Surrogate-model predictions for materials that may not exist (not calculations).

| compound | space group | method | colour CIELAB (L*) |
|---|---|---|---|
| trigonal Al₂Ca₂Sr | P3̄1m | ML-r²SCAN | 80 |
| cubic FeAlRhLa | F4̄3m | ML-r²SCAN | 78 |
| monoclinic Ag₅Rh₆Ti | P2/m | ML-r²SCAN | 85 |
| orthorhombic InCu₁₁ | Cmmm | ML-r²SCAN | 86 |
| tetragonal NbTa₂B | P4₂/mmc | ML-r²SCAN | 80 |
| orthorhombic Pt₉Ni₅ZrMg₅ | Pmm2 | ML-r²SCAN | 81 |
| monoclinic ZnCa₂ | C2/m | ML-r²SCAN | 88 |
| cubic BNbFe₄ | F4̄3m | ML-r²SCAN | 81 |